{"formula": "C₁₅H₂₀N₂O₂", "sg": "C2", "case": "C–N exchange defect, charge: 0", "xc": "ML-r2SCAN+U", "formation energy of a close antisite pair [eV]": 1.1}